# A fitted model's guesses for known or invented materials (not calculations)

F-43m ZnTe(111)B on I4/mmm Ca2ZnN2(001) was studied in ML-r2SCAN+rVV10 with HSE06 band edges, where its CBO (ZnTe − Ca₂ZnN₂) equals 0.15 eV.
Pnma SrCaSn(100) on I41/amd BaCu2O2(112) was studied in ML-r2SCAN+rVV10 with HSE06 band edges, where its CBO (SrCaSn − BaCu₂O₂) equals 0.19 eV.